compound & symmetry & theory & electron polaron binding [meV] \\
\hline
LiLuTiO4 & C2/c & ML-r2SCAN meta-GGA & 302 \\
RbMgBO$_{3}$ & I$\bar{4}$m2, tetragonal & ML-r2SCAN meta-GGA & 158 \\
LiCd$_{2}$AlS$_{4}$ & I$\bar{4}$2m, tetragonal & ML-r2SCAN meta-GGA & 34 \\
NaNbO3 & R3c & ML-r2SCAN meta-GGA & 258 \\
YTi2PN4O18 & C2/m & ML-r²SCAN+rVV10 and r²SCAN & 345 \\
Cu2HgSiS4 & C2/c & ML-r2SCAN meta-GGA & 12 \\
Mg$_{4}$Bi$_{4}$S$_{7}$OF$_{4}$ & P1, triclinic & ML-r²SCAN+rVV10 and r²SCAN & 72 \\
Sr$_{2}$Mg$_{2}$O$_{2}$SeS & P3m1, trigonal & ML-r2SCAN meta-GGA & 70 \\
KPbAuSe$_{2}$ & Pmma, orthorhombic & ML-r²SCAN+rVV10 and r²SCAN & 23 \\
Dy2O2(CN2) & P-3m1 & ML-r2SCAN meta-GGA & 147 \\
AgSiBO$_{4}$ & I$\bar{4}$, tetragonal & ML-r2SCAN meta-GGA & 142 \\
TlInP$_{2}$Se$_{6}$ & P$\bar{1}$, triclinic & ML-r²SCAN+rVV10 and r²SCAN & 22 \\